| Formula | Space group | Theory | Permittivity at 633 nm (ε1) |
|---|---|---|---|
| Nb-Co-Rh-Pt compound NbCoRhPt | Pmmm | ML-DFT (r2SCAN) | 12.4 |
| Mn-Pd-Pt compound Mn4Pd4Pt5 | P-43m | ML-DFT (r2SCAN) | -4.2 |
| magnesium platinum germanide Mg6Pt5Ge | Cmmm | ML-DFT (r2SCAN) | -13.7 |
| Sc-Pt-Zn-Pd compound ScPt4ZnPd2 | P4/mmm | ML-DFT (r2SCAN) | 2.4 |
| TiRh2 | C2/m | ML-DFT (r2SCAN) | 7.5 |
| Mg14InGa | P4/mmm | ML-DFT (r2SCAN) | -32.5 |
| scandium indium tin carbide Sc4InSnC2 | P-1 | ML-DFT (r2SCAN) | -0.1 |
| Ir-Ni compound IrNi | R-3m | ML-DFT (r2SCAN) | -21.0 |